Calculated results with some random noise added

When the N_O-Sn_Hf pair in monoclinic HfO2 (space group P21/c) is calculated with approximate HSE06 (remark: the host may rearrange around N_O–Sn_Hf(+5)), the transition level for +5/+4 relative to the VBM is 0.87 eV.